Surrogate-model predictions

formula & symmetry & case & theory & migration barrier [eV] \\
\hline
SiC & F-43m & N migration by the interstitial mechanism, 3C, charge -1 & ML-estimated HSE06 & 2.47 \\